Approximate values from a learned model for real and hypothetical materials

At the ML-HSE06 level, Ni₁₅Zr₁₆GeO₄₈ (Imm2) shows an estimated band-gap energy of 2.90 eV.
According to ML-HSE06, BaScAsO₅ (C2/c) has an estimated band-gap energy of 4.75 eV.
According to ML-HSE06, Ba₂HgThS₅ (Cmc2₁) has an estimated band-gap energy of 2.35 eV.
According to ML-HSE06, Rb3Th2TlGe7Se14 (P-1) has an estimated band-gap energy of 2.07 eV.
At the ML-HSE06 level, Ba₂MnMoO₆ (R3m) shows an estimated band-gap energy of 2.22 eV.
At the ML-G0W0 with spin-orbit coupling level, Sn₈GaTe₆Se₃ (P1) shows an estimated band-gap energy of 0.49 eV.
At the ML-HSE06 level, YV₃O₉ (C222₁) shows an estimated band-gap energy of 4.13 eV.
According to ML-HSE06, SrNp₂Se₆ (P-31m) has an estimated band-gap energy of 0.72 eV.
According to ML-HSE06, C₄H₆N₂OS (C2) has an estimated band-gap energy of 4.40 eV.
At the ML-HSE06 level, CaCuFeF₇ (Cc) shows an estimated band-gap energy of 4.38 eV.
At the ML-HSE06 level, Zr₄CoPd₄Pb₄ (P-43m) shows an estimated band-gap energy of 0.00 eV.
According to ML-HSE06, RbMn₅In₂F₁₄ (P-3c1) has an estimated band-gap energy of 4.13 eV.
According to ML-HSE06, RbSi4O3N2H4Br (P21) has an estimated band-gap energy of 6.06 eV.
According to ML-HSE06, C₁₆H₁₀AgClN₄O₆ (P-1) has an estimated band-gap energy of 2.90 eV.
At the ML-HSE06 level, Sr7SiN6 (Pbcn) shows an estimated band-gap energy of 2.13 eV.
According to ML-HSE06, CsCdCaF5 (Imma) has an estimated band-gap energy of 6.37 eV.